# Machine-learning estimates for possibly hypothetical materials (not first-principles results)

## Zr2Se3S3 (Pm)
ML-r²SCAN+rVV10 results
remark: without LO-TO splitting
ω_max(Γ): 514 cm-1

## Mg3HgSe4 (P-43m), (221) surface
ML-DFT-r2SCAN results
specific surface energy: 0.58 J/m²

## non-crystalline Se-Si-Te-As (28 at.% Si, 28 at.% Te and 8 at.% As, balance Se)
ML-DFT-HSE06 results
remark: a learned potential made the glass
estimated gap without tail states: 2.20 eV

## Si1−xSnx (x = 0.0625)/Si1−xGex (x = 0.8125), (001) orientation, at the in-plane lattice constant of Si
ML-HSE06 with spin–orbit coupling results
remark: this method failed a lab check
ΔEc (Si0.1875Ge0.8125 relative to Si0.9375Sn0.0625): 0.32 eV